The following values are all machine-learning estimates of the named functional's results, rather than calculations or measurements. Some random noise has been added.

Using ML-HSE06, we find that the association energy (isolated defects minus complex) for neutral pair from neutral constituents for Ni<sub>Si</sub>–Hf<sub>i</sub> in zinc-blende Si<sub>0.5</sub>Ge<sub>0.5</sub> (long-range-ordered alloy) is about 2.55 eV.
For the pair binding energy (neutral defects, positive if bound) for the Alᵢ-Niᵢ complex in α-Ge, the ML-HSE06 value is about 0.9 eV.
We consider Fe on Si's site next to interstitial S in diamond cubic Si (Fd-3m), for which the ML-HSE06 complex binding energy (isolated defects minus complex) for neutral pair from neutral constituents is 1.9 eV.
ML-HSE06 puts the binding energy (positive if they attract) (between neutral defects) for the (In_Ge–O_Ge) defect complex in zinc-blende Si₀.₅Ge₀.₅ (F-43m, atomically ordered alloy) at 1.59 eV.
[ML-HSE06] The overall cluster binding energy (all species neutral, positive when more stable than the fully separated parts) for the vacancy-dopant cluster Ga4V in Si is 5.00 eV.
This section concerns a cobalt atom occupying a silicon lattice site adjacent to a calcium atom occupying a silicon lattice site (Co(Si)–Ca(Si)) in zinc-blende Si0.5Ge0.5 (long-range-ordered alloy), whose pairing energy (neutral pair from neutral constituents, positive means attraction) in ML-HSE06 is 0.9 eV.
The value we adopt for the ML-HSE06 binding energy E_b (energy cost of separating the pair) for neutral pair from neutral constituents of the P–Zr complex (P_Ge–Zr_i) in zinc-blende SiGe (F-43m, cubic, ordered alloy) is 0.71 eV.
Property: binding energy (positive if they attract) (between neutral defects); system: the As–Ni complex (As$_\text{Si}$–Ni$_\text{Si}$) in Si; ML-HSE06 value: 1.47 eV.
Applied to a vacant site bordered by one Mg and two S in substitutional positions in diamond cubic Si (Fd-3m), ML-HSE06 gives the total binding energy (energy released on assembling the neutral cluster from isolated neutral defects) as about 7.8 eV.
For the pairing energy (> 0 is attractive) for neutral pair from neutral constituents for the (Zr_{Ge} + Cuᵢ) complex in diamond-cubic Ge (Fd3̄m, #227), the ML-HSE06 value is 2.27 eV.
